Surrogate-model predictions

| formula | symmetry | system | functional | result |
|---|---|---|---|---|
| corundum (Al2O3) | - | Ti_{Al}-Li_{i} complex | ML-hybrid DFT (HSE06) | binding energy Eb for Ti_{Al}^{+} + Li_{i}^{+} -> (Ti_{Al}-Li_{i})^{2+} (energy released on pairing) -0.38 eV |
| HfO2 | Pca21 | K on Hf's site next to Sr on Hf's site | estimated hybrid DFT (HSE06) | binding energy Eb for Fermi level at the host's own trapped hole's level (energy released on pairing) -1.14 eV |